According to ML-r2SCAN+rVV10 with HSE06 band edges, the CoSi₂ (110)–1L WSe₂ interface (remark: this method failed a lab check) has an Ec − EF at the interface of 0.9 eV.